| formula | symmetry | system | method | remark | (0/1-) CTL above the VBM [eV] |
|---|---|---|---|---|---|
| PtO2C2 | R-3m | O vacancy | ML-HSE06 | further charges may be stable | 1.94 |
| Ni3 O4 | P42/mbc, no. 135 | point defect Cl_O | ML-HSE06 | further charges may be stable | 2.08 |
| Cd1 Cu2 Ge1 S2 Se2 | C2, no. 5 | point defect Nb_Ge | ML-HSE06 | further charges may be stable | 1.38 |
| Bi1 Ni1 Sc1 | F-43m, no. 216 | point defect Va_Bi | ML-r2SCAN with HSE06 band edges | further charges may be stable | 0.15 |
| HfO2 | Pbca | Sn on Hf's site | ML-r2SCAN with HSE06 band edges | further charges may be stable | 4.45 |
| Ca1 Te5 Zn4 | P1, no. 1 | point defect Zn_Te | ML-HSE06 | further charges may be stable | 1.62 |
| ordered Zn0.5Mg0.5Te | I-42d, no. 122 | vanadium substitutional on Zn | ML-r2SCAN+rVV10 with HSE06 band edges | further charges may be stable | 2.62 |
| Zn4O(AsO4)2 | P21/c | Fe on Zn's site | ML-HSE06 | further charges may be stable | 4.11 |
| SiAs2 | Pbam | Sn on As's site | ML-HSE06 | further charges may be stable | 0.52 |
| O6 Pt1 Ra1 Te1 | P312, no. 149 | point defect Va_Ra | ML-DD-RSH-CAM | further charges may be stable | 1.55 |
| SrMgZr4O10 | P4/mmm | O vacancy | ML-DD-RSH-CAM | further charges may be stable | 5.55 |
| H2 O4 Sc1 Y1 | R-3m, no. 166 | point defect C_O | ML-HSE06 | further charges may be stable | 3.41 |
| In1 S3 Y1 | P21/m, no. 11 | point defect F_S | ML-HSE06 | further charges may be stable | 2.26 |
| ordered MgSe0.75Te0.25 | Pmn21, no. 31 | point defect Ge_Se | ML-HSE06 | further charges may be stable | 2.02 |
| MgZn2N2 | P-3m1 | Ni on Mg's site | ML-HSE06 | further charges may be stable | 1.33 |
| CuInSiS4 | I-4 | Pd on In's site | ML-r2SCAN with HSE06 band edges | further charges may be stable | 1.23 |
| N4 Si3 | Fd-3m, no. 227 | point defect Al_Si | ML-r2SCAN with HSE06 band edges | further charges may be stable | 0.51 |
| PKU-5 (Al4B6O15) | - | B vacancy | ML-HSE06 | further charges may be stable | 2.70 |
| NdInS2 | P21/c | interstitial In | ML-HSE06 | further charges may be stable; 4f levels left out | 1.06 |
| B4 Be1 S4 Se4 Zn1 | P42/m, no. 84 | point defect F_S | ML-HSE06 | further charges may be stable | 2.21 |
| Al5 K1 P4 Te2 | I-4m2, no. 119 | point defect Mn_Al | ML-r2SCAN+rVV10 with HSE06 band edges | further charges may be stable | 0.43 |
| Cl6 Mn1 Zr1 | Cmme, no. 67 | point defect Cl_i | ML-HSE06 | further charges may be stable | 1.67 |
| Cu2ZrSiS4 | I-42m | Gd on Zr's site | ML-HSE06 | further charges may be stable; 4f levels left out | 0.22 |
| Nb1 O5 V1 | P21/c, no. 14 | point defect Si_V | ML-r2SCAN with HSE06 band edges | further charges may be stable | 0.92 |
| S2 Te1 Zn3 | Cc, no. 9 | point defect Cl_S | ML-HSE06 | further charges may be stable | 2.50 |
| F1 O1 Sb1 | Pnma, no. 62 | point defect N_O | ML-DD-RSH-CAM | further charges may be stable | 1.64 |
| F6 Pt1 Zn1 | R-3, no. 148 | point defect Li_Zn | ML-r2SCAN with HSE06 band edges | further charges may be stable | 1.28 |
| O2 Ti1 | P21/c, no. 14 | point defect Al_Ti | ML-r²SCAN | further charges may be stable | 0.57 |
| As1 Sc1 Te1 | Pnma, no. 62 | point defect Se_As | ML-r2SCAN+rVV10 with HSE06 band edges | further charges may be stable | 0.33 |
| CsScGeS3 | P1 | Ge on Sc's site | ML-r2SCAN with HSE06 band edges | further charges may be stable | 0.85 |
| Al1 As1 Te1 Zn1 | R3m, no. 160 | point defect N_Te | ML-r2SCAN+rVV10 with HSE06 band edges | further charges may be stable | 0.04 |
| Hf2 N2 S1 | P63/mmc, no. 194 | point defect C_N | ML-HSE06 | further charges may be stable | 0.42 |